Output of a DFT surrogate for possibly hypothetical materials (not simulated directly):

Pd6Ag2CuGa24 (F-43m, No. 216)
functional: ML-r²SCAN
ΔE_f: -0.2 eV atom⁻¹

C11H12FNO4 (P-1, No. 2)
functional: ML-r²SCAN+rVV10
hole effective mass: 10 mₑ

MnMo2V3 (Cmmm, No. 65)
functional: ML-r²SCAN
bulk modulus K: 164 GPa

film of β-W (111) on ScAl3N4 (010) [wurtzite (11-20)]
functional: ML-r²SCAN+rVV10 with HSE06 band edges
remark: this method failed a lab check
φ_Bn: 2.1 eV

WTiMgO6 (P-31c, No. 163)
functional: ML-r²SCAN
electronic part of the relative permittivity at the r²SCAN level: 4.9

barium fluoride (BaF2) (Pnma, No. 62), Na on the Ba site (NaBa)
functional: ML-DD-RSH-CAM
remark: further charges may be stable
(+1/0) donor level above the valence band: 2.0 eV

BeRb2SiSe4 (Fddd, No. 70)
functional: ML-HSE06+D3
predicted E_g: 3.5 eV

LiZnN (110)/MgF2 (100) interface
functional: ML-r²SCAN+rVV10 with HSE06 band edges
barrier height for holes going from the film to the substrate: 6.1 eV

GaPt6Ni5 (Immm, No. 71)
functional: ML-r²SCAN
predicted E_g: 0.0 eV

KAs (001)/BaSiN2 (010) interface
functional: ML-r²SCAN+rVV10 with HSE06 band edges
barrier height for holes going from the film to the substrate: 0.8 eV

Ti4Si (P-1), (100) surface
functional: ML-r²SCAN
adsorption energy of OH calculated with the r²SCAN functional: -2.7 eV

Sm0.7Zn0.3S1.35 deposited on 4H-SiC
functional: ML-r²SCAN with hybrid band edges
remark: a learned potential made the glass; this method failed a lab check; 4f levels left out
electron tunneling barrier: 0.0 eV

W3Ir electrode on HfO2
functional: ML-r²SCAN
remark: a learned potential made the glass
rigid work of separation: 3.0 J m⁻²

RuSn2Al9Sr2O22 (P-1, No. 2), Mg on the Al site (MgAl), defect formation energy minimized over growth conditions
functional: ML-r²SCAN with HSE06 band edges
remark: further charges may be stable
formation energy with the Fermi level at midgap: 1.0 eV

Zr5C3P2 (C2/c, No. 15)
functional: ML-r²SCAN
room-temperature resistivity: 28 μΩ cm

Be4ScSr3B6N17 (0001) (P63/m, No. 176)
functional: ML-r²SCAN
E_ads(H) from r2SCAN: -1.0 eV

La7ScMo6O30 (R-3)
functional: ML-r²SCAN+U
remark: without LO-TO splitting
highest phonon wavenumber at q = 0 (without LO–TO splitting): 873 cm⁻¹

Y36WMo5O72 (P-1)
functional: ML-r²SCAN
modulus of rigidity: 69 GPa

monolayer MoTe2 contacted by Sc (10-10)
functional: ML-r²SCAN+rVV10 with HSE06 band edges
remark: this method failed a lab check
φ_Bn: 0.8 eV

alphaII-vanadyl phosphate, Mo on the vanadium site (Mo_{V})
functional: ML-HSE
remark: further charges may be stable
(+1/0) donor level above the valence band: 2.0 eV

Ca2Gd2O5 (P21/c), Ca migration by the vacancy mechanism, charge: 2, path: the easiest
functional: ML-HSE06 on a learned potential's paths
diffusion barrier: 1.1 eV

amorphous GaScO3 on GaN
functional: ML-r²SCAN with hybrid band edges
remark: a learned potential made the glass; this method failed a lab check
electron tunneling barrier: 1.2 eV

HoIBr2 (001) (C2/m, No. 12)
functional: ML-r²SCAN+rVV10
remark: 4f levels left out
ionization potential: 7.2 eV

Lu2CdSi2 (Cmmm), (010) surface
functional: ML-r²SCAN
surface energy per unit area: 1.2 J m⁻²